Learned estimates of DFT results for possibly hypothetical materials (not simulated directly).

ML-HSE06 gives Se on P's site in YP5 (P21/m) (remark: further charges may be stable) a trap depth Ec − Et (+1/0) of 0.0 eV.
ML-r²SCAN predicts that V2AgPd (P4mm, tetragonal) has a dielectric loss factor ε″ at 633 nm wavelength of 28.